# A fitted model's guesses for materials that may not exist

We ran ML-r2SCAN+U on Au₂Mn(O₂)₃ (space group R3̄, no. 148) and found that its maximum atomic magnetic moment μ_max is 2.4 μB.

When Ca on Ba's site in Ba2GaNbO6 (space group I4/m) is calculated with ML-DD-RSH-CAM (remark: further charges may be stable), the (0/+) CTL below the CBM is 4.6 eV.

When La₃Ti₂O₇ (space group I4/mmm, no. 139) is calculated with ML-r2SCAN, the crystallographic density Dx is 6.4 g/cm³.

We ran ML-r2SCAN+rVV10 on Se₁₂H₂₆N₂O₁₀ (space group P1̄, no. 2) and found that its rate of change of the band gap with pressure is -68 meV/GPa.

We ran ML-r2SCAN on Sr₂Ca₃Mg₃GaAu₂ (space group C2/m, no. 12) and found that its fraction of incident sunlight absorbed by an opaque specimen is 32 %.

When La4CoPdPt4 (space group C2/m) is calculated with ML-r2SCAN, the T_lum (film thickness 10 nm) is 27 %.

When Ag₂NiVS₄ (space group P4̄2m, no. 111) is calculated with ML-r2SCAN, the predicted volume deformation potential of the minimum direct band gap is 0.2 eV.

When Sn₆Mg₅Al (space group Immm, no. 71) is calculated with ML-r2SCAN, the elastic constant C66 is 15 GPa.

We ran ML-r2SCAN on Ag₂HfIn (space group P4mm, no. 99) and found that its ε″ (interband, 1.5 eV) is 21.

We ran ML-r2SCAN on Sr₂Y₂Mg₁₀B₄Ir₅ (space group P6̄2m, no. 189) and found that its ε″ (interband, 2 eV) is 14.

When La₆Sc₃TiGa₂O₃ (space group I4/mmm, no. 139) is calculated with ML-r2SCAN, the ε″ (interband, 5 eV) is 5.7.

We ran ML-r2SCAN+rVV10 on body-centered tetragonal indium(110)/tetragonal copper indium sulfide (110) and found that its shortest nearest-neighbour distance across the interface is 2.6 Å.